1. Mg2 Mn2 S1 Te3 (C2/c, #15): ML-r²SCAN+rVV10 effective mass of electrons 1.5 m_0